Calculated results with some random noise added

We ran approximate HSE on the P_Si–S_Si complex in Si-I and found that its binding energy of the complex for neutral defects (energy released on pairing) is 1.14 eV.